Estimated by a model fitted to DFT

Within ML-r²SCAN+rVV10, the ZrTe₅(010) (Cmcm)/Ti₂AlN(101̄0) (P6₃/mmc) interface is found to have an interfacial work of separation of 1.06 J m-2. Within ML-r²SCAN+rVV10, the Co₂AlSi₂(112̄0) (P3̄m1)/NbAu₂(101̄0) (P6/mmm) interface is found to have an interfacial work of separation of 4.1 J m-2. the Pb(100) (Fm3̄m)/PdCu₃(110) (Pm3̄m) interface was studied in ML-r²SCAN+rVV10, where its interfacial work of separation equals 2.39 J m-2. the RuP₂(101) (Pnnm)/PtP₂(100) (Pa3̄) interface was studied in ML-r²SCAN+rVV10, where its interfacial work of separation equals 3.42 J m-2. P63/mmc AlTi4N3(0001) on P4/nmm AgLaOS(001) was studied in ML-r²SCAN+rVV10 (remark: this method failed a lab check: work of separation), where its interfacial work of separation equals 2.56 J m-2. P-62m TaN(11-20) on R-3m NiCl2(0001) was studied in ML-r²SCAN+rVV10 (remark: this method failed a lab check: work of separation), where its interfacial work of separation equals 0.28 J m-2. the FeB(210) (Pnma)/RuAl(110) (Pm3̄m) interface was studied in ML-r²SCAN+rVV10, where its interfacial work of separation equals 3.94 J m-2. Within ML-r²SCAN+rVV10, the TaO₂(110) (P4₂/mnm)/Ni(111) (Fm3̄m) interface is found to have an interfacial work of separation of 1.96 J m-2.